Estimates for ideal, clean interfaces

| crystal | method | ideal work of separation (W_sep) [J/m2] |
|---|---|---|
| C2/m Nb₆C₅(111̄)/Cmce Ga(111) interface | surrogate r2SCAN+rVV10 | 2.87 |
| I4/mmm Pt₂Si(101)/P4₂/mnm RuO₂(101) interface | surrogate r2SCAN+rVV10 | 1.43 |